ML-r2SCAN meta-GGA gives InGa2Sn (space group P4/mmm) a plasma frequency of 9.73 eV. ML-r2SCAN meta-GGA predicts that orthorhombic CuTb₂Ge₃ (space group F222) has a plasma frequency of 3.08 eV. ML-r2SCAN meta-GGA predicts that orthorhombic Zn₃Al₅Sc₃MgLa (space group Pbam) has a plasma frequency of 3.22 eV. ML-r2SCAN meta-GGA gives Sc3Ta4Ag15Bi8 (space group P-4m2) a plasma frequency of 2.45 eV. ML-r2SCAN+rVV10 gives monoclinic La₄AsTe₂Se (space group P2/m) a plasma frequency of 3.19 eV. ML-r2SCAN meta-GGA predicts that rhombohedral In₂Mn₄Ba (space group R3̄m) has a plasma frequency of 2.23 eV. ML-r2SCAN meta-GGA gives triclinic In₂₄LaCa₇ (space group P1) a plasma frequency of 3.93 eV. ML-r2SCAN meta-GGA gives monoclinic Rh₃In₂Zn₂Mg₇Hf₆ (space group Cm) a plasma frequency of 2.55 eV. ML-r2SCAN meta-GGA predicts that cubic RuCoTiGe (space group F4̄3m) has a plasma frequency of 2.78 eV. ML-r2SCAN+rVV10 predicts that Tl2AgCuSe4 (space group I-4) has a plasma frequency of 0.37 eV. ML-r2SCAN meta-GGA predicts that tetragonal YMg₃Si₂Ir₆ (space group I4/mmm) has a plasma frequency of 4.66 eV. ML-r2SCAN+rVV10 predicts that orthorhombic Ir₂Gd₃Te (space group Pmn2₁) has a plasma frequency of 2.31 eV.